At the ML-r2SCAN on a learned potential's paths level, H migration by the vacancy mechanism in C8H15NO6 [P21] (charge: 3, path: the easiest) shows a migration barrier of 0.6 eV.

According to ML-r2SCAN on a learned potential's paths, vacancy-mediated Ge self-diffusion in Cr$_2$GeO$_5$ [No. 76] (ion charge: 2, path: the easiest) has a migration barrier of 2.0 eV.

According to ML-HSE06 on a learned potential's paths, Al diffusing interstitially in AlO$_4$N [No. 61] (ion charge: 2, path: the easiest) has a migration barrier of 1.2 eV.

At the ML-HSE06 on a learned potential's paths level, vacancy-mediated O self-diffusion in osmium dioxide [No. 15] (ion charge: -2, path: the easiest) shows a migration barrier of 2.0 eV.

According to ML-r2SCAN on a learned potential's paths, Al diffusing interstitially in beta-strontium aluminate [No. 182] (ion charge: 1, path: the easiest) has a migration barrier of 1.3 eV.

At the ML-HSE06 on a learned potential's paths level, vacancy-mediated Y self-diffusion in NbY$_3$O$_7$ [No. 63] (ion charge: 3, path: the easiest) shows a migration barrier of 2.2 eV.

At the ML-r2SCAN on a learned potential's paths level, Sr migration by the vacancy mechanism in Sr4PdO6 [R-3c] (charge: 2, path: the easiest) shows a migration barrier of 1.4 eV.

At the ML-HSE06 on a learned potential's paths level, In migration by the interstitial mechanism in Ga3InP4 [I-42m] (charge: 3, path: the easiest) shows a migration barrier of 0.9 eV.

At the ML-r2SCAN on a learned potential's paths level, vacancy-mediated N self-diffusion in Nb$_3$AsN [No. 63] (path: the easiest) shows a migration barrier of 2.3 eV.

At the ML-r2SCAN on a learned potential's paths level, vacancy-mediated Ni self-diffusion in Ni$_3$Hf [No. 194] (path: the easiest) shows a migration barrier of 1.6 eV.

According to ML-r2SCAN on a learned potential's paths, Fe migration by the vacancy mechanism in YFe2Al2B [P4/mmm] (path: the easiest) has a migration barrier of 1.9 eV.

At the ML-r2SCAN on a learned potential's paths level, vacancy-mediated C self-diffusion in Ti$_2$Y$_2$C$_3$ [No. 12] (path: the easiest) shows a migration barrier of 2.8 eV.

According to ML-HSE06 on a learned potential's paths, vacancy-mediated Ga self-diffusion in gallium antimonate [No. 12] (ion charge: 3, path: the easiest) has a migration barrier of 1.8 eV.

According to ML-r2SCAN on a learned potential's paths, vacancy-mediated Zn self-diffusion in ZnMgS$_2$ [No. 92] (ion charge: 2, path: the easiest) has a migration barrier of 0.8 eV.

At the ML-r2SCAN+rVV10 on a learned potential's paths level, Bi diffusing interstitially in BiAu$_2$Na$_4$P [No. 38] (path: the easiest) shows a migration barrier of 0.3 eV.

At the ML-r2SCAN on a learned potential's paths level, vacancy-mediated O self-diffusion in Na$_8$K$_8$O$_9$ [No. 2] (ion charge: -2, path: the easiest) shows a migration barrier of 1.1 eV.

At the ML-HSE06 on a learned potential's paths level, Mg migration by the interstitial mechanism in Pb4MgS5 [I4/m] (charge: 1, path: the easiest) shows a migration barrier of 0.8 eV.

According to ML-HSE06 on a learned potential's paths, vacancy-mediated O self-diffusion in Pb$_2$Bi$_3$CrSr$_2$O$_{12}$ [No. 1] (ion charge: -2, path: the easiest) has a migration barrier of 0.6 eV.

At the ML-r2SCAN on a learned potential's paths level, S migration by the vacancy mechanism in Sn3TeS2 [P-3m1] (path: the easiest) shows a migration barrier of 1.1 eV.

According to ML-HSE06 on a learned potential's paths, vacancy-mediated Sc self-diffusion in InScN$_2$ [No. 33] (ion charge: 2, path: the easiest) has a migration barrier of 1.8 eV.

At the ML-HSE06 on a learned potential's paths level, vacancy-mediated Na self-diffusion in sodium tetrathiotantalate [No. 217] (ion charge: 1, path: the easiest) shows a migration barrier of 0.3 eV.

According to ML-r2SCAN on a learned potential's paths, Al migration by the vacancy mechanism in Ti3Al4Sn14Ge6C6 [P-3m1] (path: the easiest) has a migration barrier of 1.6 eV.

At the ML-r2SCAN+U on a learned potential's paths level, Ba migration by the vacancy mechanism in BaMoO3 [C2/m] (charge: 2, path: the easiest) shows a migration barrier of 2.7 eV.

According to ML-r2SCAN+rVV10 on a learned potential's paths, vacancy-mediated Al self-diffusion in AlGaAs$_2$ [No. 160] (ion charge: 3, path: the easiest) has a migration barrier of 1.8 eV.

According to ML-HSE06 on a learned potential's paths, In diffusing interstitially in pyrochlore In$_2$Mn$_2$O$_7$ (ion charge: 3, path: the easiest) has a migration barrier of 1.3 eV.

According to ML-r2SCAN on a learned potential's paths, Sr diffusing interstitially in strontium dialuminate [No. 15] (ion charge: 2, path: the easiest) has a migration barrier of 1.2 eV.

At the ML-r2SCAN on a learned potential's paths level, N migration by the vacancy mechanism in Pr2Nd3ZnN2 [Pmm2] (path: the easiest) shows a migration barrier of 2.0 eV.

At the ML-r2SCAN on a learned potential's paths level, vacancy-mediated Zr self-diffusion in Zr$_5$CZn$_3$ [No. 193] (path: the easiest) shows a migration barrier of 1.3 eV.

At the ML-r2SCAN+rVV10 on a learned potential's paths level, vacancy-mediated Sb self-diffusion in GaAl$_3$Sb$_4$ [No. 215] (ion charge: -3, path: the easiest) shows a migration barrier of 1.9 eV.

According to ML-HSE06 on a learned potential's paths, Cd migration by the vacancy mechanism in ZnCd7Te8 [F-43m] (charge: 2, path: the easiest) has a migration barrier of 1.1 eV.

At the ML-r2SCAN on a learned potential's paths level, O migration by the vacancy mechanism in Mg3Ge2O7 [I4/mmm] (charge: -2, path: the easiest) shows a migration barrier of 0.8 eV.

According to ML-HSE06 on a learned potential's paths, S diffusing interstitially in W$_7$In$_8$Mg$_9$Se$_{18}$S$_{13}$ [No. 1] (path: the easiest) has a migration barrier of 0.9 eV.